Estimated by a model fitted to DFT

## 4H-SiC, diffusion of the S_C-V_C complex, doubly negative
ML-estimated DFT (r2SCAN) results
migration barrier: 3.81 eV

## zircon-type ZrSiO₄, diffusion of the S_O-V_O complex, net charge 0
surrogate hybrid DFT (HSE06) results
migration barrier: 4.12 eV

## rhombohedral LaAlO₃, Zrᵢ diffusion, doubly positive
surrogate DFT (r2SCAN) results
migration barrier: 1.8 eV

## zinc-blende CdTe, Inᵢ diffusion, triply positive
ML-DFT (r2SCAN) results
migration barrier: 1.1 eV

## rock-salt TaC, diffusion of the Si_Ta-V_Ta complex
surrogate DFT (r2SCAN) results
migration barrier: 4.65 eV

## monoclinic ZrO₂, diffusion of the C_O-V_O complex, doubly negative
ML-DFT (r2SCAN) results
migration barrier: 2.93 eV

## fluorite-type CaF₂, Snᵢ diffusion, doubly positive
ML-DFT (r2SCAN) results
migration barrier: 1.85 eV

## GeO2 [P3121], Ag migration by the interstitial mechanism, α-quartz, charge +2
ML-estimated DFT (r2SCAN) results
migration barrier: 0.23 eV